The numbers that follow are not calculations or measurements: all are machine-learned estimates of what the specified method would give. Some random noise has been added.

Based on surrogate HSE06, the pair binding energy (energy of the isolated neutral defects minus that of the neutral pair) for Si (Fd-3m) containing Sb occupying one Si site and Br on a host lattice site as nearest neighbours is estimated at about 0.88 eV.
For Ge (Fd-3m) with the Ag_i defect sitting right next to interstitial Ag, the defect-pair binding energy (all species neutral, positive for attraction) expected from surrogate HSE06 is about 1.18 eV.
When amorphous CaO on Si(001) with Be on the Si sublattice at the interface (remark: an idealized interface; a learned potential made the glass) is treated with surrogate r2SCAN, the segregation energy per dopant atom is -1.3 eV.
[surrogate HSE06] The defect-pair binding energy (all species neutral, positive for attraction) for the P-on-W substitution adjacent to the Al_i defect in bulk 2H-WS2 is 2.99 eV.
For the work of separation for CuPd(110) deposited over F at a coverage of 1/3 ML on anti-anatase-type Mo2N(001) (remark: not checked against measurements), the surrogate r2SCAN value is 1.0 J/m².
